Task: estimate the ML-r2SCAN with HSE06 band edges result for TiCu in contact with CdTe (110) (remark: this method failed a lab check).
Answer: barrier height Φ<sub>Bn</sub> -0.07 eV

Q: What does ML-r2SCAN with HSE06 band edges give for NbCr<sub>2</sub> in contact with Cd<sub>2</sub>SeTe (001) (remark: this method failed a lab check)?
A: The barrier height Φ<sub>Bn</sub> is 0.04 eV.